RhSn on ZnO(0001)
functional: ML-r2SCAN with HSE06 band edges
remark: this method failed a lab check
n-type SBH: -0.22 eV

Hf5Ga3 on O-terminated diamond(110)
functional: ML-r2SCAN with HSE06 band edges
remark: this method failed a lab check
n-type SBH: 3.13 eV

ScNiSi on InAs(100)
functional: ML-r2SCAN with HSE06 band edges
remark: this method failed a lab check
n-type SBH: -0.52 eV

YPt3 on Ga2AsP(001)
functional: ML-r2SCAN with HSE06 band edges
remark: this method failed a lab check
n-type SBH: 1.03 eV

LaGa2 on diamond(110)
functional: ML-r2SCAN with HSE06 band edges
remark: this method failed a lab check
n-type SBH: 4.08 eV

NbCo2Ga on GaN(10-10)
functional: ML-r2SCAN with HSE06 band edges
remark: this method failed a lab check
n-type SBH: 0.84 eV

HfSi on ZnO(10-10)
functional: ML-r2SCAN with HSE06 band edges
remark: this method failed a lab check
n-type SBH: -0.25 eV

HfC on Si(111)
functional: ML-r2SCAN with HSE06 band edges
remark: this method failed a lab check
n-type SBH: 0.35 eV

HfRu on Si(100)
functional: ML-r2SCAN with HSE06 band edges
remark: this method failed a lab check
n-type SBH: 0.36 eV

YH2 on c-BN(110)
functional: ML-r2SCAN with HSE06 band edges
remark: this method failed a lab check
n-type SBH: 2.49 eV

Rh2Si on O-terminated diamond(001)
functional: ML-r2SCAN with HSE06 band edges
remark: this method failed a lab check
n-type SBH: 3.14 eV

Sc2Sb on GaAs(110)
functional: ML-r2SCAN with HSE06 band edges
remark: this method failed a lab check
n-type SBH: 0.44 eV

CaAu5 on Si(001)
functional: ML-r2SCAN with HSE06 band edges
remark: this method failed a lab check
n-type SBH: 0.43 eV

HfRh on CdTe(001)
functional: ML-r2SCAN with HSE06 band edges
remark: this method failed a lab check
n-type SBH: 0.33 eV

Nb on SiGe(110)
functional: ML-r2SCAN with HSE06 band edges
remark: this method failed a lab check
n-type SBH: 0.59 eV

InP3 on 4H-SiC(0001)
functional: ML-r2SCAN with HSE06 band edges
remark: this method failed a lab check
n-type SBH: 0.77 eV

W2B on 4H-SiC(000-1)
functional: ML-r2SCAN with HSE06 band edges
remark: this method failed a lab check
n-type SBH: 1.34 eV

MgEr on AlP(001)
functional: ML-r2SCAN with HSE06 band edges
remark: this method failed a lab check; 4f levels left out
n-type SBH: 0.24 eV

RhGe on GaN(000-1)
functional: ML-r2SCAN with HSE06 band edges
remark: this method failed a lab check
n-type SBH: 1.10 eV

Y5Sn3 on Si(001), with segregated H
functional: ML-r2SCAN with HSE06 band edges
remark: this method failed a lab check
n-type SBH: 0.14 eV

CaSi on H-terminated diamond(111)
functional: ML-r2SCAN with HSE06 band edges
remark: this method failed a lab check
n-type SBH: 3.37 eV

TaB2 on Si(110), with In segregation
functional: ML-r2SCAN with HSE06 band edges
remark: this method failed a lab check
n-type SBH: 0.48 eV

Hf2Si on Ga2AsSb(110)
functional: ML-r2SCAN with HSE06 band edges
remark: this method failed a lab check
n-type SBH: 0.05 eV

Pd3Pb on SiGe(110)
functional: ML-r2SCAN with HSE06 band edges
remark: this method failed a lab check
n-type SBH: 0.75 eV